- amorphous Al0.7Sm0.3O0.91N0.39 on GaN: ML-r2SCAN with hybrid band edges (remark: a learned potential made the glass; this method failed a lab check; 4f levels left out) E_c(Al0.7Sm0.3O0.91N0.39) - E_c(GaN) 1.58 eV